Output of a DFT surrogate for known or invented materials

According to ML-r2SCAN, cubic W24Mo7Sb (space group Fm-3m, no. 225) has an intraband plasma frequency of 5.1 eV.
At the ML-r2SCAN level, SiO2 covered by CdRu (remark: a learned potential made the glass) shows an unrelaxed W_sep of 0.2 J/m2.
According to ML-r2SCAN+rVV10, the (110) surface plane of orthorhombic SOBr2 (space group Imm2, no. 44) has a valence band maximum below the vacuum level of 6.9 eV.
According to ML-r2SCAN+rVV10 with HSE06 band edges, the Pnma Sb2S3 (100)/C2/m As2Te3 (001) heterointerface has a hole barrier from the film into the substrate of -0.9 eV.
According to ML-r2SCAN+U, triclinic Ca2Cr2GaSbO9 (space group P-1, no. 2) has a shear modulus of 84 GPa.
According to ML-HSE06, Ba2ZnAsP (space group P21/m) has a predicted band gap E_g of 1.1 eV.
At the ML-HSE06 level, the (201) surface plane of orthorhombic P2Se3 (space group Pnma, no. 62) (from the bulk band edges) shows a valence band maximum below the vacuum level of 5.5 eV.
According to ML-HSE06, Y2Ni2O5 (space group P21/c) has an electronic dielectric constant of 4.4.